A machine-learned model estimated all of the following values to approximate the stated functional; they are not calculations or measurements. Some random noise has been added.

Within ML-predicted HSE06, the association energy (isolated defects minus complex) for neutral pair from neutral constituents for a vacancy of In next to Ru on In's site in zinc-blende InP (F-43m) comes to 0.38 eV.
Applied to Fe on Si's site next to In on Ge's site in zinc-blende SiGe (F-43m, an ordered alloy), ML-predicted HSE06 gives the pairing energy (neutral pair from neutral constituents, positive means attraction) as about 0.3 eV.
Modelling Mo(110)/Co-terminated CoSi(111) (FeSi structure) with 8.0e14 atoms/cm² of chlorine between film and substrate (remark: not checked against measurements) with ML-predicted r2SCAN, one finds that the relaxed separation work is 0.0 J/m².
Next is the Ta-Li pair (Ta_{i}–Li_{Si}) in zinc-blende Si0.5Ge0.5 (atomically ordered alloy), where ML-predicted HSE06 puts the E_b for neutral defects (positive if bound) at about 2.61 eV.
The predicted relaxed interfacial work of separation for the interface between Ag(111) and HfO2(001) (baddeleyite structure) containing 5.7 sulfur atoms per square nanometre (remark: not checked against measurements), using ML-predicted r2SCAN, is 0.3 J/m².
For Ir(111) in contact with HfO2(111) (baddeleyite structure) across an interface containing oxygen at an areal density of 10.3 nm^-2 (remark: this method failed a lab check: a work of adhesion's change between two substrates), ML-predicted r²SCAN+rVV10 gives the separation energy per unit area (after relaxation, impurity kept on the side that minimizes the energy) as 0.4 J/m².
What does ML-predicted r2SCAN give for the work of separation (relaxed, with the impurity staying on whichever surface gives the lower energy) of an interface holding titanium at an areal density of 6.4 nm^-2 between Al(001) and Al-terminated AlB2(0001) (aluminium diboride structure) (remark: not checked against measurements)? 2.8 J/m².
